Machine-learning estimates, not calculations

1. rhombohedral RbLuSe₂(10-14) deposited on tetragonal BaTiO₃(210): ML-predicted r2SCAN+rVV10 work of separation per unit area 1.43 J m-2
2. I4/mcm Nb5Ge3(110) on Pm-3m YPd3(111): ML-predicted r2SCAN+rVV10 work of separation per unit area 3.33 J m-2